# Approximate values from a learned model (not simulated directly)

ML-r²SCAN+rVV10 with HSE06 band edges run on Sn(100) on SnO2(100) (rutile structure) finished: n-type SBH = -0.66 eV
ML-r²SCAN+rVV10 with HSE06 band edges run on interface between Au(001) and Li2O(111) (antifluorite type) finished: n-type SBH = 5.16 eV
ML-r²SCAN+rVV10 with HSE06 band edges run on interface between Fe(110) and NaF(001) (rock salt type) finished: n-type SBH = 3.39 eV
ML-r²SCAN+rVV10 with HSE06 band edges run on interface between Zr(0001) and Y2SiO5(001) (X2 oxyorthosilicate type) finished: n-type SBH = 2.16 eV
ML-r²SCAN+rVV10 with HSE06 band edges run on interface between Zn(0001) and SiC(110) (zinc blende structure) finished: n-type SBH = 0.56 eV
ML-r²SCAN+rVV10 with HSE06 band edges run on interface between Zr(0001) and ZrO2-terminated BaZrO3(001) (cubic perovskite type) finished: n-type SBH = 0.63 eV
ML-r²SCAN+rVV10 with HSE06 band edges run on interface between Os(0001) and ZrO2(−111) (baddeleyite structure) finished: n-type SBH = 1.95 eV
ML-r²SCAN+rVV10 with HSE06 band edges run on interface between Mo(110) and YOF(0001) (rhombohedral oxyfluoride type) finished: n-type SBH = 2.55 eV
ML-r²SCAN+rVV10 with HSE06 band edges run on interface between Os(0001) and BeO(10−10) (wurtzite type) finished: n-type SBH = 5.64 eV
ML-r²SCAN+rVV10 with HSE06 band edges run on CuAu(101) on Al2O3(100) (β-gallia structure) finished: n-type SBH = 3.12 eV
ML-r²SCAN+rVV10 with HSE06 band edges run on interface between CuAu(101) and ZnF2(110) (rutile type) finished: n-type SBH = 1.47 eV
ML-r²SCAN+rVV10 with HSE06 band edges run on interface between Pb(001) and GeO2(100) (rutile structure) finished: n-type SBH = -0.32 eV
ML-r²SCAN+rVV10 with HSE06 band edges run on interface between Al3Sc(111) and Si2N2O(110) (sinoite type) finished: n-type SBH = 3.71 eV
ML-r²SCAN+rVV10 with HSE06 band edges run on Pd(001) on PbO(001) (litharge structure) finished: n-type SBH = 0.94 eV
ML-r²SCAN+rVV10 with HSE06 band edges run on interface between Mo(110) and LiYF4(101) (scheelite type) finished: n-type SBH = 3.72 eV
ML-r²SCAN+rVV10 with HSE06 band edges run on interface between Zn(0001) and MgF2(100) (rutile type) finished: n-type SBH = 2.16 eV
ML-r²SCAN+rVV10 with HSE06 band edges run on interface between Zn(0001) and ZnO(10−10) (wurtzite type) finished: n-type SBH = 0.03 eV
ML-r²SCAN+rVV10 with HSE06 band edges run on interface between Mo(110) and WO3(001) (monoclinic tungsten trioxide type) finished: n-type SBH = 0.07 eV
ML-r²SCAN+rVV10 with HSE06 band edges run on Co(0001) on C(001) (diamond structure) finished: n-type SBH = 4.37 eV
ML-r²SCAN+rVV10 with HSE06 band edges run on interface between Ag(001) and V2O5(001) (shcherbinaite type) finished: n-type SBH = 0.53 eV
ML-r²SCAN+rVV10 with HSE06 band edges run on interface between Sn(100) and Sr-terminated SrZrO3(101) (orthorhombic perovskite type) finished: n-type SBH = 1.56 eV
ML-r²SCAN+rVV10 with HSE06 band edges run on interface between TiN(001) and NaTaO3(120) (orthorhombic perovskite type) finished: n-type SBH = -0.27 eV
ML-r²SCAN+rVV10 with HSE06 band edges run on Ir(111) on Bi2O3(010) (bismite structure) finished: n-type SBH = 1.52 eV